# ML estimates for real and hypothetical materials (not calculations)

ML-HSE06 run on CaOs2O6 (Pmc2_1) finished: estimated band gap = 1.48 eV